Surrogate-model predictions

Nd2O2S (0001) deposited on RbHoO2 (10-14)
functional: estimated r2SCAN+rVV10
work of separation: 0.94 J/m²

NdCd (100) deposited on CaHCl (001)
functional: estimated r2SCAN+rVV10
remark: this method failed a lab check: work of separation
work of separation: 0.87 J/m²